Learned estimates of DFT results:

Ba₂La₂TiTa₂O₁₂ in R-3 by ML-r2SCAN meta-GGA -> predicted energy band gap 3.59 eV
Zn₁₅Ga₂Fe₃N₅O₁₅ in P3m1, (11-20) surface by ML-r2SCAN meta-GGA -> γ_surf 1.34 J m-2
K₂P₂O₅F₂ in C2/c, neutral F vacancy (V_F), under fluorine-rich conditions by ML-r2SCAN meta-GGA -> formation enthalpy 5.38 eV
La₂ZnSn₃ in P-6m2 by ML-r2SCAN meta-GGA -> formation energy -0.69 eV atom⁻¹
Sc₆PO₁₂ in R-3 by ML-r2SCAN meta-GGA -> plasma frequency ω_p 0.89 eV
KInSBr2 in P-1, (010) surface by ML-r2SCAN meta-GGA -> VBM depth below vacuum 6.06 eV
KIn5S7 in Pnnm by ML-r2SCANh (remark: without LO-TO splitting) -> highest Γ-point phonon frequency 349 1/cm
Li3Ca2NbN4 in C2/c by ML-HSE06 hybrid DFT -> static ε_r 14.7
SrTaAsO6 in P312, (10-11) surface by ML-r2SCAN meta-GGA -> VBM depth below vacuum 7.08 eV
junction between Ba₀.₅Ca₀.₅Zr₀.₇₅Hf₀.₂₅O₃ and Ba₀.₅Ca₀.₅Zr₀.₇₅Ge₀.₂₅O₃ grown on Ba₀.₅Sr₀.₅Zr₀.₇₅Hf₀.₂₅O₃(001) by an ML model of a dielectric-dependent hybrid with spin–orbit coupling (remark: this method failed a lab check) -> E_c(second layer) - E_c(first layer) 0.08 eV
C7H13IO5 in C2, (111) surface, from the bulk band edges by ML-HSE06 hybrid DFT -> VBM depth below vacuum 6.59 eV
C9H14N2O6 in P21 by ML-r2SCAN meta-GGA -> electronic contribution to the dielectric constant 2.52
amorphous Te53Zr47 oxide by ML-r2SCAN+rVV10 (remark: a learned potential made the glass) -> modulus of elasticity 65 GPa
Na2IIn·H2O in P21 by ML-r2SCAN and r2SCAN+rVV10 -> electronic contribution to the dielectric constant 3.55
amorphous Zr75Ti25 oxide by ML-r2SCAN meta-GGA (remark: a learned potential made the glass) -> static dielectric constant 25.1
junction between Cd₀.₈₁₂₅Zn₀.₁₈₇₅Se and Al₀.₆₈₇₅In₀.₃₁₂₅As grown on In₀.₈₁₂₅Ga₀.₁₈₇₅P(001) by ML-HSE06 with spin–orbit coupling (remark: this method failed a lab check) -> E_c(second layer) - E_c(first layer) 0.92 eV